# Learned estimates of DFT results (not first-principles results)

Task: estimate the ML-HSE06 result for YMn4CuAg2O12 (space group Immm).
Answer: predicted band gap 0.21 eV

Q: What does ML-HSEsol give for monoclinic AgNiCoO$_4$ (space group P2/m, monoclinic)?
A: The predicted band gap is 1.59 eV.

Task: estimate the ML-HSE06 result for triclinic Si$_{12}$H$_{12}$Cl$_4$P$_2$Pd (space group P$\bar{1}$, triclinic).
Answer: predicted band gap 2.68 eV

Task: estimate the ML-HSE06 result for C10H16Mo4N2O10 (space group P-1).
Answer: predicted band gap 3.37 eV

Task: estimate the ML-HSE06 result for Ti3NbB3O13 (space group R3).
Answer: predicted band gap 4.20 eV

Task: estimate the ML-HSE06 result for orthorhombic Ba$_2$Ge$_3$Br$_{10}$Cl$_4$ (space group Fdd2, orthorhombic).
Answer: predicted band gap 3.37 eV

Task: estimate the ML-HSE06 result for orthorhombic K$_4$Cu$_2$BiP (space group Amm2, orthorhombic).
Answer: predicted band gap 1.68 eV

Task: estimate the ML-HSE06 result for orthorhombic SrBiO(CO$_3$)F (space group Pca2$_1$, orthorhombic).
Answer: predicted band gap 4.21 eV